Estimates, from a fitted model

Yes — the room-temperature ML-estimated melting point T_m of TbBi₃ is 1100 kelvin.

Yes — the room-temperature ML-estimated bandgap of LiZn₀.₅Cu₁.₅GaO₄ is 2.20 electron volts.

Yes — the room-temperature ML-estimated C44 of Nb₃CrAg₆NO₁₂ is 25.2 gigapascals.

Yes — the room-temperature ML-estimated bulk modulus of CaLiAl (space group Pnma) is 52 GPa.

Yes — the room-temperature ML-estimated CTE of Co2.95In0.05O4 is 5.3 10⁻⁶ K⁻¹.